Learned estimates of DFT results for possibly hypothetical materials

Calculations on Sr2Pd3In2 (space group C2/m, monoclinic) with ML-r²SCAN yield a ρλ along the worst axis of 31.8 ×10⁻¹⁶ Ω m². With ML-r²SCAN, we obtain for Ti2Rh5Ir (space group Amm2, orthorhombic) a ρλ along the worst axis of 10.3 ×10⁻¹⁶ Ω m². With ML-r²SCAN, we obtain for TmFe4Ga8 (space group I4/mmm, tetragonal) a ρλ along the worst axis of 19.7 ×10⁻¹⁶ Ω m². With ML-r²SCAN, we obtain for ScHfCu2B2 (space group P3m1, trigonal) a ρλ along the worst axis of 29.5 ×10⁻¹⁶ Ω m².